These calculated values have been blurred a little, so none is exact

{"formula": "WS2", "case": "N atom at an interstitial site [-1], bulk 2H", "xc": "approximate r2SCAN", "migration barrier (within the (0 0 1) plane) [eV]": 2.61}
{"formula": "InP", "sg": "F-43m", "case": "Cr in interstitial configuration carrying total charge +1, zinc-blende, unpaired electrons: 5", "xc": "approximate r2SCAN", "migration barrier (in all three dimensions) [eV]": 1.47}